We used a machine-learned model to estimate what the named method would give for every value below; these are not calculations or measurements. Some random noise has been added.

Estimated pairwise binding energy for a pair of adjacent defects in HfZrO4 (Pc) comprising an empty Zr lattice site and N at an interstitial site (remark: all defects neutral) (ML-HSE06): 4.78 eV.
For interstitial Na in the interfacial region of amorphous Zr0.9Y0.1O1.95/Si(001) (remark: an idealized interface; a learned potential made the glass), the segregation energy (dopant energy at the best interface site minus that inside the semiconductor) at the ML-r2SCAN level of theory is -2.6 eV.
Here the binding energy (drop in energy from two distant neutral defects to one neutral pair) for the nearest-neighbour configuration of Mo occupying one Si site and an interstitial Ag atom in SiC (P63mc) is given by ML-HSE06 as 2.8 eV.
For S at a site normally held by Si at the Si(110) face beneath a layer of TiPt8 (relaxed from COD 1522696) (remark: an idealized interface), the ML-r2SCAN interface segregation energy (lowest-energy interface site minus semiconductor bulk site) is about -1.9 eV.
The ML-HSE06 functional places the complex binding energy (sum of the two neutral formation energies minus that of the neutral pair) for one Fe atom in place of a host Ge atom and S at an interstitial site in adjacent positions in the germanium lattice at 1.2 eV.
For a system consisting of a pair of adjacent defects in SiGe (F-43m) comprising Nb at a site normally held by Ge and H substituting for Si, the ML-HSE06 pair dissociation energy (energy needed to split the neutral pair into isolated neutral defects) is 2.5 eV.
Next is one C atom in place of a host Si atom placed at the Y2Au (relaxed from COD 2018284)-on-SiGe(110) interface (remark: an idealized interface), where ML-r2SCAN puts the minimum segregation energy (interface minus semiconductor interior, at the most favourable site) at about -0.81 eV.
We consider an extra O atom between lattice sites immediately neighbouring one Cr atom in an interstitial position in AlAs, for which the ML-HSE06 neutral complex binding energy is about 1.5 eV.
The predicted pairing energy (isolated neutral defects minus neutral pair, positive if bound) for an extra Zn atom between lattice sites next to substitutional Ru on the Si site in SiGe, ordered as zinc blende (the real alloy is random), using ML-HSE06, is 1.6 eV.
For a system consisting of a complex of Sr occupying one Ge site and Co at an interstitial site at nearest-neighbour separation in SiGe, ordered as zinc blende (the real alloy is random), the ML-HSE06 pair binding energy (neutral charge states, negative if unbound) is 2.14 eV.
The table lists the ML-r2SCAN segregation energy for the N-on-Si substitution where MoN meets Si(110) (remark: an idealized interface) as -2.2 eV.
For Pt(001) on rock salt-type MgO(110) with Zr at 0.55 monolayer coverage where the two meet (remark: this method failed a lab check: a work of adhesion's change between two substrates), the ML-r2SCAN+rVV10 relaxed work of separation (cost per unit area of detaching the film, with the impurity on the more favourable face) is 2.8 J/m².
Within the ML-r2SCAN approximation, the bulk-to-interface segregation energy for an interface between VNi2Ga and SiGe(110) containing an interstitial Mn atom (remark: an idealized interface) takes the value -2.25 eV.
For a system consisting of Pt at an interstitial site at an interface site in the TiPt8/Si(110) stack (remark: an idealized interface), the ML-r2SCAN segregation energy (energy change on moving the dopant from inside the semiconductor to its most stable interface site) is -2.4 eV.
The segregation energy (negative when the best interface site is more stable than a site inside the semiconductor) that ML-r2SCAN assigns to the ScZn/Si(001) heterointerface hosting an extra Pd atom between lattice sites (remark: an idealized interface) is about -2.30 eV.
ML-HSE06 | a single O interstitial added to the SeV cluster in silicon | interstitial trapping energy (energy before capture minus energy after, neutral charge states throughout) | 2.6 eV
